Machine-learning estimates for materials that may not exist

| crystal | space group | functional | ε″ (interband, 0.75 eV) |
|---|---|---|---|
| Zr$_{2}$Te$_{3}$ (zirconium telluride) | R$\bar{3}$, #148 | ML-DFT (r2SCAN) | 22.9 |
| V-Mo-Al compound V$_{5}$Mo$_{4}$Al | P4/mmm, #123 | ML-DFT (r2SCAN) | 78 |
| V3CrCu3Rh5O24 | P-421m | ML-DFT (r2SCAN) | 11.7 |
| La-Pd-In compound La$_{2}$Pd$_{3}$In | R$\bar{3}$m, #166 | ML-DFT (r2SCAN) | 47.6 |
| Nb-Ga compound Nb$_{6}$Ga$_{5}$ | Ibam, #72 | ML-DFT (r2SCAN) | 47.3 |
| Sr8YAl8In2 | Cm | ML-DFT (r2SCAN) | 35.1 |
| Pr2Mg2Ti3B3Ru3 | P1 | ML-DFT (r2SCAN) | 40.4 |
| LuRhGe$_{2}$ (lutetium rhodium germanide) | Cmcm, #63 | ML-DFT (r2SCAN) | 29.8 |